Estimated by a model fitted to DFT

wurtzite gallium nitride (P63mc), pair made of a lanthanum dopant on a gallium site and a beryllium dopant on a gallium site by ML-estimated HSE (remark: shallow levels aren't counted) → ε(+/0) − Ev 0.37 eV